Compound & Space group & Case & Functional & Remark & Result \\
\hline
melt-quenched amorphous 72SnO2-22.2GeO2-5.8In2O3 (mol%) & - & - & ML-r²SCAN+rVV10 & a learned potential made the glass & energy of formation from the elements -1.72 eV/atom \\
monoclinic Fr3LaTe6Y2 & C2/m, #12 & - & ML-r²SCAN+rVV10 & - & effective mass of electrons 0.50 m₀ \\
cubic AlLaLuMg & F-43m, #216 & - & ML-DFT-r2SCAN & - & predicted band gap 0.00 eV \\
melt-quenched amorphous 48.7In2O3-29.1GeO2-11.1Al2O3-11.1Na2O (mol%) & - & - & ML-DFT-r2SCAN & a learned potential made the glass & static k value 12.7 \\
melt-quenched amorphous Si0.85Mg0.15O1.688N0.108 & - & - & ML-r²SCAN+rVV10 & a learned potential made the glass & modulus of elasticity 80 GPa \\
hexagonal CaH6NaY & P-6, #174 & - & ML-DFT-r2SCAN & - & hole mass 1.68 m₀ \\
monoclinic AgMg2Mo3O13Sc & C2, #5 & - & ML-DFT-HSE06 & - & optical permittivity ε_opt 4.14 \\
melt-quenched amorphous In23S6Se52Zn19 & - & - & ML-r²SCAN+rVV10 & a learned potential made the glass & gravimetric density 5.23 g/cc \\
monoclinic C8H10N2O3 & Cc, #9 & - & ML-r²SCAN, quasi-harmonic to first order & - & direction-averaged linear expansion coefficient α_L(300 K) computed with the r2SCAN functional 21.7 ppm/K \\
rhombohedral As4CdGa4Te & R3m, #160 & migration of the cadmium interstitial, ion charge: 2, path: the easiest & ML-r²SCAN on a learned potential's paths & - & activation energy for migration 0.34 eV \\
monoclinic As3PS2Y6 & C2/m, #12 & - & ML-r²SCAN+rVV10 & - & predicted band gap 0.00 eV \\
cubic MgO4Sc2 (110) & Fd-3m, #227 & - & ML-DFT-r2SCAN & - & valence band maximum below the vacuum level 5.53 eV \\